Formula  Symmetry  Theory  Result
NbCd2LaN4  Pmn2_1  ML-DFT-HSE06  ε_inf 6.2
GaCaF5  C2/c  ML-DFT-r2SCAN  ε_elec from r2SCAN 2.0
Ni6Zr8Se2S17  P3m1  ML-DFT-r2SCAN  ε_elec from r2SCAN 13
Y3Gd5O12  C2/c  ML-DFT-HSE06  ε_inf 3.7
Sr2Pd7O16  P-4b2  ML-DFT-HSE06  ε_inf 6.5
Ti2Lu3Ba2As3O18  P2_1/m  ML-DFT-r2SCAN  ε_elec from r2SCAN 3.7
K2TlCuF6  Fm-3m  ML-DFT-HSE06  ε_inf 4.5
Mg3Al2Ge3O12  P-1  ML-DFT-r2SCAN  ε_inf 3.2
Al10Si2O19  Cmc2_1  ML-DFT-r2SCAN  ε_inf 2.6
Co2K6O5  P4_2/mnm  ML-r2SCAN+U and HSE06  ε_inf 2.9
BiCu8In7Cd24Te5S35  Pm  ML-DFT-r2SCAN  ε_elec from r2SCAN 7.3
FeCs2F4  I4/mmm  ML-r2SCAN+U and HSE06  ε_inf 2.3
Li2AlH6N  R-3  ML-DFT-r2SCAN  ε_inf 2.8
TaAlPb2S6  Fm-3m  ML-DFT-r2SCAN  ε_elec from r2SCAN 12
Fe2CdO4  Fd-3m  ML-DFT-HSE06  ε_inf 4.9
Sb(C3)F4  P21/c  ML-DFT-r2SCAN  ε_elec from r2SCAN 2.8